These calculated values have been blurred a little, so none is exact.

The approximate HSE06 hybrid DFT value of the E_m along [0 0 1] for Cl_i migration in germania (P42/mnm, no. 136, rutile, q = +1) is about 0.82 eV.
With approximate r2SCAN meta-GGA, the ΔE_m for 3D migration for He_i migration in aluminum oxide (R-3c, no. 167, corundum, q = 0) is about 2.5 eV.
For a film of IrP3(100) on BaCu2O2(001), the conduction band discontinuity ΔE_c (positive if higher in IrP3) expected from approximate r²SCAN+rVV10 with HSE06 band edges is about -1.3 eV.
The approximate dielectric-dependent hybrid+SOC functional places the conduction band discontinuity ΔE_c (positive if higher in LaSc0.5Y0.5O3) for KNbO3/LaSc0.5Y0.5O3 on LaScO3(001) (remark: this method failed a lab check: barrier for electrons) at about 3.62 eV.
Going by approximate r²SCAN+rVV10, the energy per unit area to separate the interface into unrelaxed slabs for Sb(01-12)/single-layer PtS2 should be 0.08 J/m2.
Next is iron substituted for aluminum or gallium at the interface between AlAs and the GaAs(001) substrate (1.56×10¹⁴ cm⁻²), where approximate r2SCAN meta-GGA puts the interfacial segregation energy relative to bulk GaAs at 0.0 eV.
Approximate r2SCAN meta-GGA predicts the metastable transition level ε(2+/+) measured from the VBM for Ga on Al's site next to a vacancy of O in θ-Al2O3 (C2/m) (remark: Ga_Al–v_O(+2) has rearranged away from the named sites) to be 1.6 eV.
The approximate r2SCAN meta-GGA number for the ΔE_m for 3D migration of Zn migration by the vacancy mechanism in Ta (Im-3m, bcc, on Ta's site, paired with a vacancy of Ta) is 0.0 eV.
